Task: estimate the ML-r2SCAN with HSE06 band edges result for Zr$_{Y}$ in YSc(PO$_4$)$_2$ [I$\bar{4}$m2, no. 119] (remark: further charges may be stable).
Answer: transition level ε(0/+) measured from the VBM 4.95 eV

Task: estimate the ML-r2SCAN+U result for Ti(SeO3)2 [P21/c] (at 300 K).
Answer: isotopically pure lattice thermal conductivity 1.55 W m-1 K-1

Q: What does ML-DFT-r2SCAN give for Ca$_2$Au$_3$Ga [Cm, no. 8]?
A: The incompressibility is 70 GPa.

Task: estimate the ML-r2SCAN+U result for Mn2ScTaO6 [P21/c].
Answer: estimated band gap 3.23 eV

Task: estimate the ML-DFT-r2SCAN result for Sc$_2$Ni$_2$InBi [I$\bar{4}$2d, no. 122].
Answer: electronic contribution to the dielectric constant 21.6

Task: estimate the ML-DFT-r2SCAN result for amorphous La51Si45Y4 oxide (remark: a learned potential made the glass).
Answer: estimated bandgap with tail states 4.51 eV

Q: What does ML-BEEF-vdW, on RPBE's structures give for a (0001)-oriented surface of SrCuAg [P$\bar{6}$m2, no. 187]?
A: The C adsorption energy (BEEF-vdW) is 3.57 eV.

Q: What does ML-DFT-HSE06 give for a (001)-oriented surface of Ag$_5$(PO$_4$)S [P4/nmm, no. 129] (from the bulk band edges)?
A: The ionization potential is 5.73 eV.

Task: estimate the ML-DFT-r2SCAN result for the (10-14) surface of Ta3WCo [R-3m].
Answer: work function Φ 4.03 eV

Task: estimate the ML-HSE06 on a learned potential's paths result for Mg migration by the vacancy mechanism in Mg2GeO4 [P21/c] (charge: 2, path: the easiest).
Answer: activation barrier for hopping 0.96 eV

Q: What does ML-HSE06, on the structure from r2SCAN+U give for TlMnP$_3$O$_9$ [Pnma, no. 62]?
A: The electronic contribution to the dielectric constant is 2.67.

Q: What does ML-DFT-r2SCAN give for Mg$_6$TaMn$_{12}$In$_3$ [Fmm2, no. 42]?
A: The shear modulus μ is 40.7 GPa.

Task: estimate the ML-HSE06 + SOC result for the Al$_{0.6875}$Ga$_{0.3125}$As$_{0.1875}$Sb$_{0.8125}$/In$_{0.875}$Ga$_{0.125}$As$_{0.5}$P$_{0.5}$ interface, strained to InAs (110) (remark: this method failed a lab check).
Answer: valence-band edge of Al$_{0.6875}$Ga$_{0.3125}$As$_{0.1875}$Sb$_{0.8125}$ above that of In$_{0.875}$Ga$_{0.125}$As$_{0.5}$P$_{0.5}$ 0.36 eV

Q: What does ML-HSEsol give for Ga3As4H3 [Cmc21]?
A: The ΔE$_f$ is -0.20 eV per atom.

Q: What does ML-r2SCAN+rVV10 give for a (311)-oriented surface of Pt$_2$Ga [Fd$\bar{3}$m, no. 227]?
A: The work function Φ is 5.00 eV.

Task: estimate the ML-DFT-r2SCAN result for amorphous Mg$_{0.38}$Hf$_{0.33}$Zr$_{0.29}$O$_{1.62}$ (remark: a learned potential made the glass).
Answer: static dielectric constant 18.2